ML-r2SCAN gives a neutral O vacancy in Ca2GaNbO6 (space group C2/m) (O-rich) a formation energy of 5.88 eV.
ML-r²SCAN+rVV10 with HSE06 band edges gives hexagonal Si₃N₄(101̄0) with a loellingite FeAs₂(010) overlayer a valence band offset of FeAs₂ with respect to Si₃N₄ of 1.02 eV.
ML-r2SCAN gives Hf₃Pt₄Cu₂Sb₂ (space group I4̄2m) an optical dielectric constant of 16.6.
ML-r²SCAN with HSE06 band edges gives a PdSi contact to AlGaN₂(101̄0) (remark: this method failed a lab check) a ΦBn of 1.64 eV.
ML-r2SCAN predicts that Pd₂AgAu₃ (space group P4/mmm) has a K0 of 154 GPa.
ML-r2SCAN gives Sc₄SnSe₃ (space group I4/mmm) a K0 of 80 GPa.
ML-HSE06 predicts that Sc₂SbS₅ (space group P1̄) has an optical dielectric constant of 7.70.
an ML model of the study of a defect (r²SCAN, against HSE06's band edges, with one trapped carrier's self-interaction removed) predicts that interstitial H in CaF2 (space group Fm-3m) (remark: further charges may be stable) has a defect formation energy for a midgap Fermi level, minimized over the allowed atomic chemical potentials of 1.88 eV.
ML-r²SCAN+rVV10 gives the (112) surface of IrCuAu (space group P4/nmm) a work function φ of 5.21 eV.
ML-r²SCAN+rVV10 gives non-crystalline In–As–Te (44 at.% In, 27 at.% As and 29 at.% Te) (remark: a learned potential made the glass) a Young's modulus of elasticity of 36.7 GPa.
ML-r²SCAN+rVV10 predicts that non-crystalline HfSiAlON (29.3 at.% Hf, 6.2 at.% Si, 3.5 at.% Al, 30.5 at.% O and 30.5 at.% N) (remark: a learned potential made the glass) has a material density of 8.59 g cm⁻³.
ML-HSE06 gives K₃AgCO₃ (space group P6₃/mmc) a predicted Eg of 2.10 eV.
ML-RPBE gives the Sr₂PtGa₂(1 1 2̄) surface (space group C2/m) a H adsorption energy (RPBE) of -0.30 eV.
ML-r2SCAN gives La₂CrGe₂ (space group P4/mbm) a resistivity ρ at 300 K of 148 μΩ cm.
ML-HSE06 predicts that O vacancy in K2Zn2(SO4)3 (space group P213) (remark: further charges may be stable) has an acceptor level (-/0) above Ev of 5.66 eV.
ML-r2SCAN gives Hf₂RhCuSn₂ (space group I4̄2d) (temperature: 300) an average LTC at 300 K excluding isotope scattering, from r2SCAN Boltzmann transport calculations of 10.0 W m-1 K-1.